At the ML-r2SCAN level, Tl$_{4}$Sr$_{3}$Na$_{2}$S$_{6}$ (space group Cmcm, No. 63) shows an ε$_{∞}$ of 6.0.
According to ML-r2SCAN and HSE06, K$_{6}$SiSnO$_{2}$F$_{10}$ (space group Cccm, No. 66) has an ε$_{∞}$ of 2.0.
According to ML-r2SCAN, Cu$_{3}$AgS$_{2}$ (space group Ibam, No. 72) has an ε$_{∞}$ (r2SCAN) of 8.
At the ML-r2SCAN+U and HSE06 level, TcMg$_{10}$As$_{2}$O$_{17}$ (space group P$\bar{1}$, No. 2) shows an ε$_{∞}$ of 3.4.
At the ML-HSE06 level, Pb$_{4}$SiTi$_{3}$O$_{12}$ (space group I4mm, No. 107) shows an ε$_{∞}$ of 5.3.
At the ML-r2SCAN and r2SCAN+rVV10 level, Li$_{2}$SiS$_{3}$ (space group Cc, No. 9) shows an ε$_{∞}$ of 4.1.
According to ML-HSE06, cadmium(II) bromide (space group P6$_{3}$/mmc, No. 194) has an ε$_{∞}$ of 3.8.
At the ML-r2SCAN level, InSiAsO$_{6}$ (space group P312, No. 149) shows an ε$_{∞}$ (r2SCAN) of 3.7.